Rough figures, taken from calculations and perturbed at random

According to approximate HSE06, a complex of the Sn_Ge substitutional defect and N substituting for Ge at nearest-neighbour separation in diamond-cubic Ge in Fd-3m has a E_B (neutral) of 0.38 eV. At the approximate HSE06 level, a complex of substitutional C on the O site and the C_O substitutional defect at nearest-neighbour separation in alpha-Al2O3 in R-3c (remark: a level of C_O–C_O may be missing) shows a complex binding energy with E_F at mid-gap of 2.81 eV. At the approximate HSE06 level, the first-neighbour pair formed by Sn substituting for In and a vacant In site in In0.5Ga0.5As, with In and Ga in alternate (001) planes (the real alloy is mostly random) (remark: Sn_In–v_In can rearrange into a lower defect; v_In can rearrange into a lower defect) shows a binding energy of the pair in charge state -2 of 0.64 eV. At the approximate HSE06 level, F on O's site next to La on Hf's site in HfZrO4 in Pc (an ordered alloy) shows a neutral binding energy of 4.51 eV. According to approximate HSE06, the P_Te-H_i pair in sphalerite ZnTe has a defect-pair binding energy for P_Te(-1) + H_i(-1) → P_Te–H_i(-2) of -0.28 eV. At the approximate HSE06 level, substitutional Sn on the Hf sublattice next to a F interstitial in monoclinic HfO2 (remark: Sn_Hf–F_i(+1) can rearrange into a lower defect; Sn_Hf–F_i(+1) is lower with its parts further apart; Sn_Hf–F_i can rearrange into a lower defect; F_i(+1) can rearrange into a lower defect; F_i can rearrange into a lower defect) shows a binding energy of the complex formed via Sn_Hf(0) + F_i(+1) → Sn_Hf–F_i(+1) of -0.23 eV. At the approximate HSE06 level, a nearest-neighbor pair of a H_i interstitial and Si on the Hf site in HfSiO4 in I41/amd (remark: some electrons of Si_Hf–H_i(-3) may be the host's own) shows a binding energy of the complex formed via Si_Hf(-2) + H_i(-1) → Si_Hf–H_i(-3) of -0.62 eV. At the approximate HSE06 level, the Zn-on-Ga substitution and a single Zn atom replacing Ga on neighbouring sites in cubic GaP shows a defect-pair binding energy for Zn_Ga(-1) + Zn_Ga(-1) + h⁺ → Zn_Ga–Zn_Ga(-1) of -0.42 eV.